Surrogate-model predictions

* bulk 2H-WSe2, first-neighbour pair formed by Hf at a site normally held by W and the I_Se substitutional defect: ML-predicted HSE06 binding energy, neutral complex from neutral partners 1.93 eV